Approximate values from a learned model for materials that may not exist.

ML-HSE06 run on CaS [Fm-3m], S vacancy (remark: further charges may be stable) finished: transition level above valence band (+1/0) = 2.73 eV
ML-DD-RSH-CAM run on palladium sulfide (PdS) [P42/m], P interstitial (P_i) (remark: further charges may be stable) finished: transition level above valence band (+1/0) = 0.77 eV
ML-HSE06 run on Pb5Zr4GeO15 [Cm], missing Ge atom (VGe) (remark: further charges may be stable) finished: transition level above valence band (+1/0) = 0.73 eV
ML-HSE06 run on Ba2Y2O5 [C2/m], Mn on Y's site (remark: further charges may be stable) finished: transition level above valence band (+1/0) = 1.30 eV
ML-HSE06 run on Ba(AsF6)F [P-1], S dopant on a F site (SF) (remark: further charges may be stable) finished: transition level above valence band (+1/0) = 3.15 eV
ML-DD-RSH-CAM run on Ba3Al2F12 [Pnnm], Si dopant on an Al site (SiAl) (remark: further charges may be stable) finished: transition level above valence band (+1/0) = 8.97 eV
ML-HSE06 run on Fr2Be3S4 [Ibam], interstitial S (S_i) (remark: further charges may be stable) finished: transition level above valence band (+1/0) = 0.54 eV
ML-r2SCAN with HSE06 band edges run on Ag2Ti4O9 [C2/m], Cl dopant on an O site (ClO) (remark: further charges may be stable) finished: transition level above valence band (+1/0) = 2.43 eV
ML-r2SCAN with HSE06 band edges run on Ba4P2Se [I41/amd], Br dopant on a Se site (BrSe) (remark: further charges may be stable) finished: transition level above valence band (+1/0) = 1.50 eV
ML-HSE06 run on BaSc2TiO6 [R3], Tm dopant on a Ba site (TmBa) (remark: further charges may be stable; 4f levels left out) finished: transition level above valence band (+1/0) = 3.86 eV
ML-r2SCAN with HSE06 band edges run on NdCr19O48 [Cm], interstitial Cr (remark: further charges may be stable; 4f levels left out) finished: transition level above valence band (+1/0) = 2.31 eV
ML-DD-RSH-CAM run on ordered Ge0.5Sn0.5O2 [I41md], H interstitial (H_i) (remark: further charges may be stable) finished: transition level above valence band (+1/0) = 4.30 eV
ML-r2SCAN+rVV10 with HSE06 band edges run on Bi2Te2Se [R-3m], As on Se's site (remark: further charges may be stable) finished: transition level above valence band (+1/0) = 0.05 eV
ML-HSE06 run on Ba3Ca2Si2N6 [C2/c], Zn on Ca's site (remark: further charges may be stable) finished: transition level above valence band (+1/0) = 0.13 eV
ML-r2SCAN with HSE06 band edges run on Zr2TeO4(PO4)2 [Pbcn], interstitial O (remark: further charges may be stable) finished: transition level above valence band (+1/0) = 1.47 eV
ML-HSE06 run on Gd(SH)S [P21/c], H-on-Gd antisite (HGd) (remark: further charges may be stable) finished: transition level above valence band (+1/0) = 0.51 eV
ML-HSE06 run on hafnium diselenide (HfSe2) [P63mc], missing Hf atom (VHf) (remark: further charges may be stable) finished: transition level above valence band (+1/0) = 0.01 eV
ML-r2SCAN with HSE06 band edges run on YAsO4 [I41/a], Al on Y's site (remark: further charges may be stable) finished: transition level above valence band (+1/0) = 0.98 eV
ML-HSE06 run on CdBe2Se3 [Fdd2], In dopant on a Cd site (InCd) (remark: further charges may be stable) finished: transition level above valence band (+1/0) = 2.65 eV
ML-r2SCAN+rVV10 with HSE06 band edges run on niobium trisulfide (NbS3) [P21/c], Cl dopant on a S site (ClS) (remark: further charges may be stable) finished: transition level above valence band (+1/0) = 0.31 eV
ML-DD-RSH-CAM run on ThSc2SiO6 [P21/c], Sc-on-Si antisite (ScSi) (remark: further charges may be stable) finished: transition level above valence band (+1/0) = 1.20 eV
ML-HSE06 run on Sc2WO6 [Pmn21], Hf dopant on a Sc site (HfSc) (remark: further charges may be stable) finished: transition level above valence band (+1/0) = 3.63 eV
ML-r2SCAN+rVV10 with HSE06 band edges run on BiCuS2 [Pnma], Mg on Cu's site (remark: further charges may be stable) finished: transition level above valence band (+1/0) = 1.30 eV
ML-DD-RSH-CAM run on Na2CaO2 [Immm], H interstitial (H_i) (remark: further charges may be stable) finished: transition level above valence band (+1/0) = 4.80 eV